Sn(101) contact on Si3Ge(110) [diamond structure (100)] / ML-r2SCAN+rVV10 with HSE06 band edges (remark: this method failed a lab check) / Φ_Bn: 0.46 eV
Fm-3m Ag(111) on I4/mmm Ba2PbO4(001) / ML-r2SCAN+rVV10 with HSE06 band edges (remark: this method failed a lab check) / Φ_Bn: 0.15 eV
ZrB2(10-11) contact on B(10-11) / ML-r2SCAN+rVV10 with HSE06 band edges (remark: this method failed a lab check) / Φ_Bn: 1.47 eV
Ru(10-10) contact on PrOI(001) / ML-r2SCAN+rVV10 with HSE06 band edges (remark: this method failed a lab check; 4f levels left out) / Φ_Bn: 1.29 eV
Cs(100) contact on BiGaO3(001), fit 3 / ML-r2SCAN+rVV10 with HSE06 band edges (remark: this method failed a lab check) / Φ_Bn: -0.05 eV
LaNi2(100) contact on ThOTe(001) / ML-r2SCAN+rVV10 with HSE06 band edges (remark: this method failed a lab check) / Φ_Bn: -0.25 eV
TiN(100) contact on AgGaTe2(101) / ML-r2SCAN+rVV10 with HSE06 band edges (remark: this method failed a lab check) / Φ_Bn: 0.48 eV
SiTe2(0001) contact on CrCl3(0001) / ML-r2SCAN+rVV10 with HSE06 band edges (remark: this method failed a lab check) / Φ_Bn: 0.89 eV